# Machine-learning estimates for known or invented materials (not calculations)

- monoclinic BrLuSe (P21/c, no. 14): ML-r2SCAN+rVV10 electron band mass 0.95 m0
- BiAsO3 (R3m): ML-r2SCAN electron band mass 0.58 m0